Estimated by a model fitted to DFT

Sc migration by the vacancy mechanism in SiC (space group F-43m) (3C, on Si's site, paired with a vacancy of Si, charge -2) was studied in surrogate r2SCAN, where its migration barrier equals 3.77 eV. Within ML-estimated HSE06, the Y_Hf-Be_i pair in polar orthorhombic HfO2 (remark: shallow levels aren't counted) is found to have a transition level for -1/-3 relative to the VBM of 5.58 eV. Sn replacing an Al atom paired with Y substituting for Al in α-Al2O3 was studied in ML-HSE06, where its binding energy (positive if they attract) (Sn_Al(+1) + Y_Al(0) → Sn_Al–Y_Al(+1)) equals 0.12 eV. Within ML-estimated HSE06, F at an interstitial site directly beside a vacancy on the O sublattice in m-ZrO2 is found to have a binding energy at E_F = the host's own trapped hole's level of 0.53 eV.